ML-r²SCAN+rVV10 and r²SCAN predicts that GaMgAsS [R3m, rhombohedral] has an intensity of the strongest infrared line of 496 km/mol.